Compound, Symmetry, Case, Method, Remark, Result
GePt2O4, Pnma, -, ML-r2SCAN meta-GGA, -, elastic stiffness constant C66 34.9 GPa
Au2Sn, Cmc21, -, ML-r2SCAN meta-GGA, -, reflectivity for light of wavelength 550 nm 74.4 %
KHgBr3, C2, -, ML-r2SCAN+rVV10, -, F_vib including zero-point energy at 600 K -278 meV atom⁻¹
Zr3Ni3Sb4, I-43d, -, ML-HSE06 hybrid DFT, -, predicted fundamental gap including spin–orbit effects 0.80 eV
Cu3ZnMn4, P4/mmm, -, ML-r2SCAN meta-GGA, -, imaginary part of the interband dielectric function at 3 eV 11.3
Sr2Ca6Mg, C2/m, -, ML-r2SCAN meta-GGA, -, Re(ε) at 633 nm -8.1
Ga2NiRu, Fm-3m, -, ML-r2SCAN meta-GGA, -, total DOS at the Fermi energy 0.396 per eV per atom
AgMg(110) on SnO2(110) (rutile structure), -, -, ML-r2SCAN+rVV10, -, metal–substrate distance 1.44 angstrom
La5ZnTa2, I4/mcm, -, ML-r2SCAN meta-GGA, -, "ωp,max 2.79 eV"
Ni(001) on VSi2(11−21) (C40 structure), -, -, ML-r2SCAN+rVV10, this method failed a lab check, work of adhesion (capped at twice the metal surface energy) 4.52 J m-2
HfTa3Co8Te8, C222, -, ML-r2SCAN+rVV10, -, total DOS at the Fermi energy calculated with SOC 0.266 per eV per atom
Mg2Ti9V9Ga2Sn2, Pm, -, ML-r2SCAN meta-GGA, -, hyperbolic bandwidth 0.000 eV
CaNi4P3, P4/mmm, -, ML-r2SCAN meta-GGA, -, "ωp,max 4.91 eV"
CaMg30ZnO32, P4/mmm, -, ML-r2SCAN meta-GGA, -, E-modulus 316 GPa
HoIn3(PO4)4, Cm, -, ML-r2SCAN shifted to the HSE06 gap, -, direct-transition absorption onset at α = 10 × 10⁴ cm⁻¹ 6.81 eV
Ca2Bi2Mo3O12, Cmc21, -, ML-r2SCAN+rVV10, -, absolute value of the spin polarization at EF 3.4 %
Sc5Pt2, Ibam, -, ML-r2SCAN meta-GGA, -, E_coh (SOC) 5.25 eV per atom
Sr2PtW3, Cm, -, ML-r2SCAN meta-GGA, -, Re(ε) at 633 nm 5.1
YRh2Al3, P6/mmm, -, ML-r2SCAN meta-GGA, -, average interband ε₂ between 800 and 2500 nm 34.0
CaH2 (calcium hydride), P63/mmc, -, ML-r2SCAN meta-GGA, -, hole mass parallel to the c-axis 0.86 mₑ
Ga2Si2O7, P21/c, T/K = 300, ML-r2SCAN meta-GGA, -, thermal-conductivity-weighted median phonon lifetime 15.8 ps
MgZn9Ni3Ag2Pd9, Fdd2, -, ML-r2SCAN meta-GGA, -, absolute value of the spin polarization at EF 4.0 %
TlBe(SO4)(OH), P21/m, -, ML-r2SCAN+rVV10, -, universal anisotropy 2.19
BaAg2GeSe4, I222, "fluorine substituting for selenium, optimal growth conditions for forming the defect", ML-r2SCAN+rVV10 with HSE06 band edges, further charges may be stable, defect formation energy at the valence band maximum (q = -1) 1.79 eV
CaLu3Ga3AuF23, Fm-3m, -, ML-r2SCAN shifted to the HSE06 gap, -, maximum theoretical PV efficiency for a 0.5-micrometer-thick absorber (direct absorption only) 0.3 %
Ba2AgBi6Au18, C2/m, -, ML-r2SCAN meta-GGA, -, reflectivity for light of wavelength 633 nm 62.0 %
Ce8TmGeTe7S3, R-3m, -, ML-r2SCAN+rVV10, -, elastic stiffness constant C13 38 GPa
In3Si3AsPd5Ru3, P3m1, -, ML-r2SCAN meta-GGA, -, imaginary part of the interband dielectric function at 2 eV 17.8
KBe4As3, P4/mmm, -, ML-r2SCAN meta-GGA, -, total intensity of the IR-active modes 3663 km/mol
NaFeF4 (sodium tetrafluoroferrate), Pmma, -, ML-r2SCAN+U, -, predicted change in band gap per unit volumetric strain 0.85 eV
Sr2IrGa, Amm2, -, ML-r2SCAN meta-GGA, -, solar absorptance αs (opaque) 49.6 %
Ca2BiI, P-6m2, -, ML-r2SCAN+rVV10, -, volumetric mass density 4.87 g/cc